ML-DFT (r2SCAN) gives U<sub>6</sub>Al<sub>2</sub>N in I4/mmm a resistivity–mean free path product (ρλ) of 19 ×10⁻¹⁶ Ω m².
ML-DFT (r2SCAN) predicts that ScV<sub>2</sub>Ga<sub>5</sub>B<sub>2</sub> in Cmmm has a resistivity–mean free path product (ρλ) of 26 ×10⁻¹⁶ Ω m².
ML-DFT (r2SCAN) gives ScFe2Pd5Rh in C2 a resistivity–mean free path product (ρλ) of 17 ×10⁻¹⁶ Ω m².
ML-r2SCAN+rVV10 gives La<sub>3</sub>SrBi<sub>5</sub> in P6<sub>3</sub>/mcm a resistivity–mean free path product (ρλ) of 30 ×10⁻¹⁶ Ω m².
ML-DFT (r2SCAN) gives TaPd<sub>8</sub>Si<sub>2</sub> in C2/m a resistivity–mean free path product (ρλ) of 19 ×10⁻¹⁶ Ω m².
ML-DFT (r2SCAN) gives Sr3In2Ge3 in Cmcm a resistivity–mean free path product (ρλ) of 86 ×10⁻¹⁶ Ω m².
ML-DFT (r2SCAN) predicts that Co3Ni12Zn in P4/mmm has a resistivity–mean free path product (ρλ) of 8 ×10⁻¹⁶ Ω m².
ML-DFT (r2SCAN) gives Sb4Te2Se in C2 a resistivity–mean free path product (ρλ) of 460 ×10⁻¹⁶ Ω m².
ML-DFT (r2SCAN) predicts that Sr<sub>2</sub>Ir<sub>4</sub>SbAs<sub>3</sub> in P-4m2 has a resistivity–mean free path product (ρλ) of 20 ×10⁻¹⁶ Ω m².
ML-DFT (r2SCAN) predicts that Nb<sub>3</sub>ZnFe<sub>16</sub>Ag<sub>3</sub>W in Cmcm has a resistivity–mean free path product (ρλ) of 18 ×10⁻¹⁶ Ω m².
ML-DFT (r2SCAN) predicts that In<sub>3</sub>SiN in Pm-3m has a resistivity–mean free path product (ρλ) of 15 ×10⁻¹⁶ Ω m².
ML-DFT (r2SCAN) predicts that NiMgSn in F-43m has a resistivity–mean free path product (ρλ) of 8 ×10⁻¹⁶ Ω m².
ML-DFT (r2SCAN) gives LaTi<sub>5</sub>Ru<sub>6</sub> in Immm a resistivity–mean free path product (ρλ) of 21 ×10⁻¹⁶ Ω m².
ML-DFT (r2SCAN) predicts that Nb<sub>5</sub>Y<sub>2</sub> in I4/mmm has a resistivity–mean free path product (ρλ) of 12 ×10⁻¹⁶ Ω m².
ML-DFT (r2SCAN) predicts that Heusler Ni<sub>2</sub>NbAl has a resistivity–mean free path product (ρλ) of 13 ×10⁻¹⁶ Ω m².
ML-DFT (r2SCAN) gives Nb2AlC in R-3m a resistivity–mean free path product (ρλ) of 12 ×10⁻¹⁶ Ω m².
ML-DFT (r2SCAN) predicts that Sr2CuRuO6 in I4/m has a resistivity–mean free path product (ρλ) of 35 ×10⁻¹⁶ Ω m².
ML-r2SCAN+rVV10 gives CaLa2MgBi4 in P2/m a resistivity–mean free path product (ρλ) of 29 ×10⁻¹⁶ Ω m².
ML-DFT (r2SCAN) predicts that Au<sub>6</sub>Ga<sub>2</sub>Sb in C2/m has a resistivity–mean free path product (ρλ) of 13 ×10⁻¹⁶ Ω m².
ML-DFT (r2SCAN) gives CuNiRhTe4 in Pc a resistivity–mean free path product (ρλ) of 26 ×10⁻¹⁶ Ω m².
ML-DFT (r2SCAN) predicts that Sc4Ir7W6 in Im-3m has a resistivity–mean free path product (ρλ) of 20 ×10⁻¹⁶ Ω m².
ML-DFT (r2SCAN) gives LaHf<sub>4</sub>Ga<sub>8</sub> in I4/mmm a resistivity–mean free path product (ρλ) of 19 ×10⁻¹⁶ Ω m².
ML-DFT (r2SCAN) predicts that Hf<sub>3</sub>NbCo<sub>8</sub> in P-4m2 has a resistivity–mean free path product (ρλ) of 18 ×10⁻¹⁶ Ω m².
ML-DFT (r2SCAN) predicts that Sc<sub>3</sub>Zr<sub>2</sub>Ag<sub>3</sub> in Immm has a resistivity–mean free path product (ρλ) of 15 ×10⁻¹⁶ Ω m².